{"compound": "YB2O4Cl(001) surface", "space_group": "P-1", "method": "ML-r²SCAN+rVV10", "ionization potential [eV]": 8.30}
{"compound": "KUS3(110) surface", "space_group": "I4/mcm", "method": "ML-r²SCAN+rVV10", "ionization potential [eV]": 5.03}
{"compound": "K3NaBr4", "space_group": "Cmmm", "system": "(100) surface", "method": "ML-r²SCAN+rVV10", "ionization potential [eV]": 6.30}
{"compound": "SrSnTeO6", "space_group": "P-31c", "system": "(10-13) surface", "method": "ML-r2SCAN meta-GGA", "ionization potential [eV]": 6.59}
{"compound": "Gd8GaAl7O24", "space_group": "P-1", "system": "(010) surface", "method": "ML-r2SCAN meta-GGA", "ionization potential [eV]": 5.96}
{"compound": "Ba2BeO3(10-1) surface", "space_group": "C2/c", "method": "ML-r2SCAN meta-GGA", "ionization potential [eV]": 3.27}
{"compound": "rubidium metaarsenite(001) surface", "space_group": "Pbca", "method": "ML-r2SCAN meta-GGA", "ionization potential [eV]": 4.78}
{"compound": "Ba4SiAs4(100) surface", "space_group": "P-43n", "method": "ML-r²SCAN+rVV10", "ionization potential [eV]": 2.91}
{"compound": "KTlSiSe3", "space_group": "C2/m", "system": "(10-1) surface", "method": "ML-r²SCAN+rVV10", "ionization potential [eV]": 4.77}
{"compound": "SSe(100) surface", "space_group": "Fm-3m", "method": "ML-r2SCAN meta-GGA", "ionization potential [eV]": 5.20}
{"compound": "aluminum antimonate(010) surface", "space_group": "Cmmm", "method": "ML-r2SCAN meta-GGA", "ionization potential [eV]": 8.07}
{"compound": "Cu2ZnMnO4", "space_group": "P2/m", "system": "(001) surface", "method": "ML-r²SCAN+U", "ionization potential [eV]": 5.11}
{"compound": "ZnBeSi2As4", "space_group": "I-4", "system": "(100) surface", "method": "ML-r²SCAN+rVV10", "ionization potential [eV]": 5.13}
{"compound": "NiGaS2Cl(010) surface", "space_group": "Cc", "method": "ML-r²SCAN+rVV10", "ionization potential [eV]": 6.35}
{"compound": "ThGeO4", "space_group": "I41/amd", "system": "(100) surface", "method": "ML-r2SCAN meta-GGA", "ionization potential [eV]": 7.17}
{"compound": "SrCHF2(0001) surface", "space_group": "P-3", "method": "ML-r²SCAN+rVV10", "ionization potential [eV]": 4.92}
{"compound": "lithia(110) surface", "space_group": "Fm-3m", "method": "ML-r2SCAN meta-GGA", "ionization potential [eV]": 4.64}
{"compound": "indium oxyhydroxide(010) surface", "space_group": "Pmn21", "method": "ML-r2SCAN meta-GGA", "ionization potential [eV]": 5.50}
{"compound": "strontium pyrotantalate(211) surface", "space_group": "Fd-3m", "method": "ML-r²SCAN+rVV10", "ionization potential [eV]": 4.69}
{"compound": "KPrMgCdS4(11-21) surface", "space_group": "P3m1", "method": "ML-r2SCAN meta-GGA", "remark": "4f levels left out", "ionization potential [eV]": 5.09}
{"compound": "C28H26O4N8Mo14(001) surface", "space_group": "P-1", "method": "ML-r²SCAN+rVV10", "ionization potential [eV]": 3.87}
{"compound": "CaHfN2(10-14) surface", "space_group": "R-3m", "method": "ML-DFT-LDA", "ionization potential [eV]": 3.46}
{"compound": "PbGeTeO6(0001) surface", "space_group": "P312", "method": "ML-r²SCAN+rVV10", "ionization potential [eV]": 5.80}
{"compound": "silver metasilicate(110) surface", "space_group": "Cmc21", "method": "ML-r2SCAN meta-GGA", "ionization potential [eV]": 6.03}
{"compound": "Ca7Hg(O2)8(110) surface", "space_group": "P1", "method": "ML-r2SCAN meta-GGA", "ionization potential [eV]": 4.65}
{"compound": "elpasolite Rb2NaScF6(100) surface", "method": "ML-r2SCAN meta-GGA", "ionization potential [eV]": 7.22}
{"compound": "C4H16CoN11O3(11-1) surface", "space_group": "C2/c", "method": "ML-r2SCAN meta-GGA", "ionization potential [eV]": 5.73}
{"compound": "Ga3AsTeS2(010) surface", "space_group": "Cm", "method": "ML-r²SCAN+rVV10", "ionization potential [eV]": 5.75}
{"compound": "KTaTeMoS6(0001) surface", "space_group": "P-6", "method": "ML-r²SCAN+rVV10", "ionization potential [eV]": 4.01}
{"compound": "LuScS3(11-20) surface", "space_group": "P63cm", "method": "ML-r2SCAN meta-GGA", "ionization potential [eV]": 6.03}
{"compound": "strontium zirconium oxide(0001) surface", "space_group": "R-3", "method": "ML-r2SCAN meta-GGA", "ionization potential [eV]": 3.59}
{"compound": "CuGa3N2Se2", "space_group": "P-4m2", "system": "(001) surface", "method": "ML-r²SCAN+rVV10", "ionization potential [eV]": 5.26}